# Properties predicted by machine learning for real and hypothetical materials (not calculations)

ML-r2SCAN run on Zn15SnS16 (space group P3m1) finished: band strength A of the most intense IR absorption = 2153 km/mol
ML-r2SCAN+rVV10 and HSE06 run on Co1 Na2 O2 (space group Ibam, no. 72) finished: band strength A of the most intense IR absorption = 533 km/mol
ML-r2SCAN+rVV10 and r2SCAN run on O3 Sb1 Y1 (space group Cmcm, no. 63) finished: band strength A of the most intense IR absorption = 1140 km/mol
ML-r2SCAN+U and HSE06 run on Li2 Mn2 O12 S3 (space group Pbcn, no. 60) finished: band strength A of the most intense IR absorption = 1913 km/mol
ML-r2SCAN+rVV10 and r2SCAN run on Ba1 Cl8 Ga2 (space group P2/c, no. 13) finished: band strength A of the most intense IR absorption = 256 km/mol
ML-r2SCAN+U and HSE06 run on Cl1 F3 Sn2 (space group P213, no. 198) finished: band strength A of the most intense IR absorption = 622 km/mol
ML-r2SCAN+U and HSE06 run on Ca2MnMoO6 (space group P21/m) finished: band strength A of the most intense IR absorption = 1545 km/mol
ML-r2SCAN run on Ba1 Ge1 O4 Pb1 (space group P212121, no. 19) finished: band strength A of the most intense IR absorption = 596 km/mol
ML-r2SCAN+U and HSE06 run on CoAc4O7 (space group Cmcm) finished: band strength A of the most intense IR absorption = 1815 km/mol
ML-r2SCAN+rVV10 and r2SCAN run on F10 Ge1 I2 (space group P21/c, no. 14) finished: band strength A of the most intense IR absorption = 680 km/mol
ML-r2SCAN+rVV10 and r2SCAN run on Ba2 Ca1 Se3 (space group P-3m1, no. 164) finished: band strength A of the most intense IR absorption = 616 km/mol
ML-r2SCAN run on Nd4YN5 (space group P21) finished: band strength A of the most intense IR absorption = 5565 km/mol